Surrogate-model predictions

{"compound": "R-3m PtCoO2(01-12) on P63/mmc NbSe2(0001)", "method": "surrogate r2SCAN+rVV10", "work per unit area to separate the interface into two free surfaces [J/m²]": 0.97}
{"compound": "Al(001) on top of Ti2N(101) (anti-rutile type)", "method": "surrogate r2SCAN+rVV10", "remark": "this method has passed no lab check, and failed one on pairs that react", "reversible work per unit area to separate the interface into two free surfaces [J/m²]": 2.93}
{"compound": "CuAl2(110) on a BaZrO3(110) substrate", "method": "surrogate r2SCAN+rVV10", "remark": "this method failed a lab check: work of separation", "work per unit area to separate the interface into two free surfaces [J/m²]": 1.58}
{"compound": "Al(110) on a CaS(100) substrate", "method": "surrogate r2SCAN+rVV10", "remark": "this method failed a lab check: work of separation", "work per unit area to separate the interface into two free surfaces [J/m²]": 0.62}